Output of a DFT surrogate for known or invented materials (not first-principles results).

ML-HSE06 predicts that Sn2Pb3W10O30 in P3m1, #156 has an estimated band gap Eg of 2.43 eV.

ML-HSE06 gives Sc2PbP in R-3m, #166 an estimated band gap Eg of 0.00 eV.